Output of a DFT surrogate for materials that may not exist (not simulated directly):

Calculations on the (110) surface of RaNp(PO4)2 [C2/c] with an ML model of the study of adsorption in HSE06+D4 (starting from r²SCAN's structures) yield an adsorption energy E$_{ads}$ of H$_{2}$O calculated using HSE06 with the D4 dispersion correction of -1.05 eV.

With ML-DFT (r2SCAN), we obtain for the (100) tetragonal CoFe$_{3}$ surface [P4/mmm, no. 123] an E$_{ad}$ of S using r²SCAN of -2.70 eV.

With ML-BEEF-vdW, on RPBE's structures, we obtain for the (100) orthorhombic Cr$_{5}$MnV$_{6}$ surface [Immm, no. 71] an adsorption energy ΔE_N calculated with the BEEF-vdW functional of -2.20 eV.

With ML-BEEF-vdW, on RPBE's structures, we obtain for the (001) orthorhombic CrGe$_{6}$Hf$_{2}$ surface [C222, no. 21] an adsorption energy ΔE_H calculated with the BEEF-vdW functional of 0.04 eV.